| Crystal | Symmetry | Method | Electrical resistivity at 300 K [micro-ohm cm] |
|---|---|---|---|
| CaHf₁₁Si₂N₁₀ | R-3m | ML-DFT-r2SCAN | 48 |
| Y₈AgGe₅ | C2 | ML-DFT-r2SCAN | 203 |
| Cu2Ge6CN | Cmmm | ML-DFT-r2SCAN | 45.1 |
| Ba₂Er₆VSi₃Tc₁₂ | P-4m2 | ML-DFT-PBEsol | 56 |
| Nb₅Ni₄Sb₄ | I4/m | ML-DFT-r2SCAN | 77 |
| CeCoB4 | P4/mmm | ML-DFT-r2SCAN | 33.9 |
| AcCu₂Ga₃ | R3m | ML-DFT-r2SCAN | 25.5 |
| Mg₄IrCu | I422 | ML-DFT-r2SCAN | 17.2 |
| FeRuRh₄ | Pmmm | ML-DFT-r2SCAN | 22.3 |
| Zr₃ScCd₂C₂ | R-3m | ML-DFT-PBEsol | 30.5 |
| μ-W₆Fe₇ | - | ML-DFT-r2SCAN | 92 |
| Li₃TmNi₈ | R3m | ML-PBEsol + spin-orbit coupling | 19.5 |
| Ca₄InGe | C2/c | ML-DFT-r2SCAN | 71 |
| Sc₆TiRh₅ | Cmmm | ML-DFT-r2SCAN | 21.2 |
| SrCu₂ | Fd-3m | ML-DFT-r2SCAN | 17.5 |
| Sc₂₅V₂Cu₃Sb₁₅ | P6₃/mcm | ML-DFT-r2SCAN | 129 |